Values estimated by a neural network for materials that may not exist:

Calculations on Cu₂Pd₉Zr (P4/mmm) with ML-DFT (r2SCAN) yield an elastic stiffness C11 of 219 GPa.

Calculations on ordered CaIn₁.₅Ga₀.₅ (P-4m2) with ML-DFT (r2SCAN) yield an elastic stiffness C11 of 77 GPa.